ML estimates for real and hypothetical materials:

compound, symmetry, theory, estimated Eg [eV]
Zr4Nb12AlSn7C8, Pnnm, ML-r²SCAN, 0.0
AgCuAl2Pt4, I-42m, ML-r²SCAN, 0.0
Ga2Te, F-43m, ML-LDA, 0.0
Ba2Mg6Ga3, P-62m, ML-r²SCAN, 0.0
BiTiSe2, R-3m, ML-r2SCAN+rVV10, 0.0
FrSrLiBr2Cl2, Imma, ML-r2SCAN+rVV10, 5.1
ZrTa2C3, Immm, ML-revTPSS, 0.0
Mg4Ga6Fe3Cu2Sn5, P-421m, ML-r²SCAN, 0.0